# Surrogate-model predictions for possibly hypothetical materials (not simulated directly)

When (Ta₂O₅)₀.₃₇₉(ZnO)₀.₃₅₉(ZrO₂)₀.₂₆₂ glass is calculated with ML-r2SCAN+rVV10 (remark: a learned potential made the glass), the gravimetric density is 7.1 g/cc.